YRh6GeSb3 (P-6m2, no. 187) | ML-r²SCAN | bulk resistivity × electron mean free path: 20 ×10⁻¹⁶ Ω m²
SrSb2 (Cmce) | ML-r2SCAN+rVV10 | bulk resistivity × electron mean free path: 52 ×10⁻¹⁶ Ω m²
Tb2C2Te (C2/c, no. 15) | ML-r²SCAN | bulk resistivity × electron mean free path: 54 ×10⁻¹⁶ Ω m²
Ni3N2 (C2/m, no. 12) | ML-r²SCAN | bulk resistivity × electron mean free path: 14 ×10⁻¹⁶ Ω m²
Sn2ZnAl2 (C2/m, no. 12) | ML-r²SCAN | bulk resistivity × electron mean free path: 12 ×10⁻¹⁶ Ω m²
Pd8SnSi2 (C2/m, no. 12) | ML-r²SCAN | bulk resistivity × electron mean free path: 13 ×10⁻¹⁶ Ω m²
La6LuMgCu3Pd5 (P-1, no. 2) | ML-r²SCAN | bulk resistivity × electron mean free path: 25 ×10⁻¹⁶ Ω m²
Sb6Te12MoRh (Cm, no. 8) | ML-r2SCAN+rVV10 | bulk resistivity × electron mean free path: 193 ×10⁻¹⁶ Ω m²